{"formula": "junction between In0.625Al0.25Ga0.125As and GaAsSb (Sb fraction 0.4375), pseudomorphic on CdS0.125Se0.875(001)", "xc": "ML-HSE06 with spin–orbit coupling", "remark": "this method failed a lab check", "electron barrier from In0.625Al0.25Ga0.125As into GaAs0.5625Sb0.4375 [eV]": 0.14}
{"formula": "Be7SiN6", "sg": "P42/nnm", "case": "Ca on Be's site", "xc": "ML-r²SCAN with HSE06 band edges", "remark": "further charges may be stable", "(0/-1) thermodynamic transition level above the valence band edge [eV]": 4.36}
{"formula": "ZrTi2Zn5", "sg": "I4/mmm", "case": "(101) surface", "xc": "ML-r2SCAN meta-GGA", "work function [eV]": 4.16}
{"formula": "Ti with Mo in solid solution (700 K)", "xc": "ML-r2SCAN meta-GGA", "free energy of solute segregation to grain boundaries [eV]": -0.41}
{"formula": "junction between SiGe (Ge fraction 0.5) and germanium, pseudomorphic on Si(110)", "xc": "ML-HSE06 with spin–orbit coupling", "remark": "this method failed a lab check", "electron barrier from Si0.5Ge0.5 into Ge [eV]": 0.03}
{"formula": "junction between lead metastannate and silver niobate, pseudomorphic on KTaO3(001)", "xc": "an ML model of a dielectric-dependent hybrid with spin–orbit coupling", "remark": "this method failed a lab check", "electron barrier from PbSnO3 into AgNbO3 [eV]": -0.65}
{"formula": "GaAs0.8125Sb0.1875/In0.1875Al0.8125As on GaAs(001)", "xc": "ML-HSE06 with spin–orbit coupling", "remark": "this method failed a lab check", "electron barrier from GaAs0.8125Sb0.1875 into In0.1875Al0.8125As [eV]": 0.15}
{"formula": "tetragonal ScIn2Si2GeIr4", "sg": "P4mm, No. 99", "xc": "ML-r2SCAN meta-GGA", "shear modulus μ [GPa]": 74}